Estimated by a model fitted to DFT

Q: What does surrogate r2SCAN+rVV10 give for cubic SrZrO3(100) on top of hexagonal YSF(10-10)?
A: The work of separation is 0.7 J/m².